Rough figures, taken from calculations and perturbed at random.

We report the approximate HSE06 E_bind (neutral pair from neutral constituents, > 0 is attractive) for a B–Au defect pair (B_Si–Au_Si) in diamond cubic silicon as about 0.57 eV.
With approximate r2SCAN+rVV10 with HSE06 band edges, the Ec(RuSb2) - Ec(Mg2NF) for the RuSb2(101)/Mg2NF(001) interface is about -1.96 eV.
For iridium in ruthenium at 900 K, approximate r2SCAN gives the most negative segregation energy as -0.23 eV.
For Si on Hf's site next to interstitial N in monoclinic HfO2 (P21/c) (remark: the host may rearrange around Si_Hf–N_i(-3)), approximate HSE06 gives the metastable charge-state transition level (2-/3-) referenced to the VBM as about 2.67 eV.
If approximate HSE06 is used for diffusion of the Al_Ga-V_Ga complex in cubic gallium arsenide (F-43m, zinc-blende, triply negative), the resulting 3D migration barrier is 2.29 eV.
When the In(001)–single-layer WSi2N4 interface (remark: this method failed a lab check: a barrier's change between two contacts, against spectra) is treated with approximate r2SCAN+rVV10 with HSE06 band edges, the p-type Schottky barrier height is about 1.94 eV.
Going by approximate HSE06, the E_bind (La_Zr^0 + N_O^5+ → (La_Zr–N_O)^5+, > 0 is attractive) for a N–La defect pair (N_O–La_Zr) in monoclinic zirconia (P21/c) (remark: the host may rearrange around La_Zr–N_O(+5); La_Zr–N_O(+5) may not be converged) should be 1.25 eV.
Note that the approximate r2SCAN change in the band offsets of GaAs relative to Ge for substitutional Se on the Ge site at the GaAs/Ge(001) interface (1.55×10¹⁴ per cm²) is 0.37 eV.
The predicted segregation energy relative to bulk silicon for a substitutional Se impurity (Ge or Si site) at the Ge-on-Si(001) interface (1.69×10¹⁴ per cm²), using approximate HSE06, is about 0.00 eV.
With approximate HSE06, the metastable charge-state transition level (2-/3-) referenced to the VBM for Hf on Si's site next to O on N's site in beta-Si3N4 (P63/m) is about 3.75 eV.
